{"compound": "Si0.15625Ge0.84375/Si0.71875Ge0.28125 on Si0.625Ge0.375(110)", "method": "ML-HSE06 with spin–orbit coupling", "remark": "this method failed a lab check", "valence-band offset (Si0.15625Ge0.84375 minus Si0.71875Ge0.28125) [eV]": 0.56}